Estimates from a network trained on simulations for possibly hypothetical materials (not calculations):

## Pd$_{8}$PAu$_{2}$ (No. 185)
ML-r2SCAN results
bulk elastic modulus: 171 GPa

## Ca3Al2 (P-3m1)
ML-r2SCAN results
bulk elastic modulus: 31.2 GPa

## Mn$_{4}$Pr$_{3}$ (No. 71)
ML-PBEsol results
bulk elastic modulus: 62 GPa

## Al$_{2}$AuPdBa (No. 129)
ML-r2SCAN results
bulk elastic modulus: 70 GPa

## PdSrSb$_{2}$ (No. 63)
ML-r2SCAN+rVV10 results
bulk elastic modulus: 65 GPa

## Ga$_{9}$VAl$_{3}$S$_{3}$ (No. 131)
ML-r2SCAN results
bulk elastic modulus: 70 GPa

## Nb$_{3}$TePtSe$_{4}$ (No. 5)
ML-r2SCAN+rVV10 results
bulk elastic modulus: 71 GPa

## Hg4SiSe6 (C222)
ML-r2SCAN+rVV10 results
bulk elastic modulus: 39.9 GPa